# Surrogate-model predictions for known or invented materials

We ran ML-r2SCAN+rVV10 on the tetragonal Sn (110)/B1 MgO (100) interface (remark: this method failed a lab check) and found that its work per unit area to separate the interface into two free surfaces is 0.39 J/m^2.
We ran ML-r2SCAN with HSE06's shift on amorphous Nb0.59Ti0.18Te0.18Si0.05O2.295 (remark: a learned potential made the glass; this method failed a lab check) and found that its predicted optical band gap (Tauc) is 3.93 eV.
When the rhombohedral RbLaO2 (10-14)/cubic C (111) interface is calculated with ML-r2SCAN+rVV10 (remark: this method failed a lab check), the work per unit area to separate the interface into two free surfaces is 1.91 J/m^2.
We ran ML-r2SCAN on NiCu3 deposited on a-HfO2, interfacial oxygen 7 nm⁻² (remark: a learned potential made the glass) and found that its work of separation W_sep without relaxation is 2.82 J/m^2.
We ran ML-r2SCAN on the (10-11) surface of Hf5Si4 (P63/mcm) and found that its WF is 3.81 eV.
When the SrxPb1−xHfO3 (x = 0.5)/KTaxNb1−xO3 (x = 0.5) interface on LaScO3(001) is calculated with an ML model of a dielectric-dependent hybrid + SOC (remark: this method failed a lab check), the valence band offset (Sr0.5Pb0.5HfO3 relative to KTa0.5Nb0.5O3) is 0.75 eV.
We ran ML-r2SCAN+rVV10 on In8NiBi4Pd3 (P3m1) and found that its ωp is 4.36 eV.
When TlSb(PO4)2 (P-3) (at T = 300 K) is calculated with ML-r2SCAN, the κL (isotopically pure) is 1.35 W/m-K.
When tetragonal Fe2B (001) on top of InSe (0001) [P63/mmc] is calculated with ML-r2SCAN+rVV10 with HSE06 band edges (remark: this method failed a lab check), the Schottky barrier to the conduction band is 0.34 eV.
When NaTlZrF6 (P-31c) is calculated with ML-r2SCAN (remark: without LO-TO splitting), the highest Γ-point phonon frequency is 553 1/cm.
When the (010) surface of K2Fe3(P2O7)2·2H2O (P21/c) is calculated with ML-r2SCAN+U+rVV10, the E_vac − E_VBM is 4.35 eV.
We ran ML-r2SCAN on amorphous Ge0.16Si0.26Te0.58 (remark: a learned potential made the glass) and found that its static relative permittivity is 13.7.
When nickel in gold at 750 K is calculated with ML-r2SCAN, the ΔG_seg at grain boundaries is -0.17 eV.
We ran ML-r2SCAN on Nb4Rh5Bi5 (Pc) and found that its ion-clamped dielectric constant is 22.0.
When neutral V_La in LaGdIn4Co3Mo2 (Fmmm) (La-rich limit) is calculated with ML-r2SCAN, the ΔEf is 3.39 eV.
We ran ML-r2SCAN+rVV10 on the rhombohedral GeSb2Te4 (0001)/orthorhombic YF3 (010) interface (remark: this method failed a lab check) and found that its work per unit area to separate the interface into two free surfaces is 0.23 J/m^2.
We ran ML-r2SCAN+rVV10 with HSE06 band edges on Al (111) bonded to KTaO3 (110) and found that its Schottky barrier to the conduction band is -0.56 eV.
We ran an ML model of a dielectric-dependent hybrid + SOC on PbGeO3/LaAlO3 on SrTiO3(001) (remark: this method failed a lab check) and found that its valence band offset (PbGeO3 relative to LaAlO3) is 0.76 eV.
We ran ML-HSE06 on C8H8N6O3 (P-1) and found that its predicted bandgap is 3.70 eV.
When Y3SeS2 (Immm) is calculated with ML-PBEsol, the bulk resistivity at room temperature is 26.6 micro-ohm cm.
When a dilute Cu solute in Sn (I41/amd) is calculated with ML-r2SCAN, the ΔH_sol (elemental solute reference) is 0.75 eV.
When the (310) surface of Cu4Au (I4/m) is calculated with ML-r2SCAN, the surface energy σ is 1.44 J/m^2.
We ran ML-r2SCAN+rVV10 on AlHTe (P3m1) and found that its hole effective mass is 0.74 m_0.
We ran ML-G0W0 with spin-orbit coupling on Ca6ZrTe8 (Fm-3m) and found that its predicted bandgap is 2.00 eV.
When amorphous La0.55Ti0.27Ta0.18O1.815 is calculated with ML-r2SCAN+rVV10 (remark: a learned potential made the glass), the Young's modulus (Y) is 90 GPa.
When Al3Sc (111) bonded to CaTiO3 (100) is calculated with ML-r2SCAN+rVV10 with HSE06 band edges, the Schottky barrier to the conduction band is 0.03 eV.
We ran ML-r2SCAN on the (10-10) surface of Ti2Hf (P6/mmm) and found that its surface energy σ is 2.19 J/m^2.
When the (11-1) surface of RhIr7Te16 (P1) is calculated with ML-r2SCAN, the surface energy σ is 0.67 J/m^2.
We ran ML-r2SCAN with HSE06 band edges on P_i in MgAgP (Pnma) (remark: further charges may be stable) and found that its ε(1−/0) − Ev is 0.25 eV.
When amorphous As0.03Se0.77S0.2 is calculated with ML-r2SCAN+rVV10 (remark: a learned potential made the glass), the Young's modulus (Y) is 10.9 GPa.
We ran ML-r2SCAN on ZrW2 on Si(110), with segregated Au and found that its interface energy per unit area is 0.14 J/m^2.
We ran ML-r2SCAN+rVV10 on amorphous HfSiOxNy (Hf:Si = 55:45, O:N = 65:35) (remark: a learned potential made the glass) and found that its per-atom formation energy is -2.63 eV atom⁻¹.